Task: estimate the ML-r2SCAN+rVV10 with HSE06 band edges result for KAlF4(001) [P4/mbm] grown on Si(111) [Fd-3m], coincidence cell 2.
Answer: valence band step from Si to KAlF4 -2.73 eV

Q: What does ML-r2SCAN+rVV10 with HSE06 band edges give for Pnma Ca2SiO4(010) on I-42d CuInSe2(103)?
A: The valence band step from CuInSe2 to Ca2SiO4 is -2.67 eV.

Q: What does ML-r2SCAN+rVV10 with HSE06 band edges give for P-3m1 CaMg2Bi2(0001) on I-42d AgInS2(101)?
A: The valence band step from AgInS2 to CaMg2Bi2 is 1.60 eV.

Q: What does ML-r2SCAN+rVV10 with HSE06 band edges give for Cu2HgGeS4(001) [I-42m] grown on CrN(100) [Fm-3m]?
A: The valence band step from CrN to Cu2HgGeS4 is -0.12 eV.

Task: estimate the ML-r2SCAN+rVV10 with HSE06 band edges result for Fm-3m HgF2(110) on P212121 BaGeO3(001).
Answer: valence band step from BaGeO3 to HgF2 -0.53 eV

Q: What does ML-r2SCAN+rVV10 with HSE06 band edges give for RuP2(001) [Pnnm] grown on YScO3(110) [Pnma]?
A: The valence band step from YScO3 to RuP2 is 2.96 eV.

Q: What does ML-r2SCAN+rVV10 with HSE06 band edges give for InTaO4(110) [P2/c] grown on Y2O3(110) [Ia-3]?
A: The valence band step from Y2O3 to InTaO4 is -0.25 eV.

Q: What does ML-r2SCAN+rVV10 with HSE06 band edges give for Ba2BiSbO6(11-20) [R-3] grown on BaSnO3(110) [Pm-3m]?
A: The valence band step from BaSnO3 to Ba2BiSbO6 is 1.71 eV.

Q: What does ML-r2SCAN+rVV10 with HSE06 band edges give for B(10-11) [R-3m] grown on NaInSe2(01-12) [R-3m]?
A: The valence band step from NaInSe2 to B is 1.31 eV.

Task: estimate the ML-r2SCAN+rVV10 with HSE06 band edges result for KLaS2(10-14) [R-3m] grown on Cu2ZnSnSe4(100) [I-4].
Answer: valence band step from Cu2ZnSnSe4 to KLaS2 -0.70 eV

Q: What does ML-r2SCAN+rVV10 with HSE06 band edges give for RbSmS2(0001) [R-3m] grown on GeTe(11-20) [R3m] (remark: 4f levels left out)?
A: The valence band step from GeTe to RbSmS2 is 0.23 eV.

Task: estimate the ML-r2SCAN+rVV10 with HSE06 band edges result for CaAgP(0001) [P-62m] grown on Ag3PSe4(010) [Pmn21].
Answer: valence band step from Ag3PSe4 to CaAgP 1.43 eV

Q: What does ML-r2SCAN+rVV10 with HSE06 band edges give for InVO4(001) [Cmcm] grown on CaZn2As2(10-11) [P-3m1]?
A: The valence band step from CaZn2As2 to InVO4 is -3.48 eV.

Task: estimate the ML-r2SCAN+rVV10 with HSE06 band edges result for I-42d CuGaSe2(110) on P212121 Ag2GeO3(001).
Answer: valence band step from Ag2GeO3 to CuGaSe2 0.67 eV

Task: estimate the ML-r2SCAN+rVV10 with HSE06 band edges result for PdS2(001) [Pbca] grown on BiScO3(010) [Cc].
Answer: valence band step from BiScO3 to PdS2 1.70 eV

Q: What does ML-r2SCAN+rVV10 with HSE06 band edges give for P4/nmm SrHCl(001) on Fm-3m MgO(100)?
A: The valence band step from MgO to SrHCl is -0.96 eV.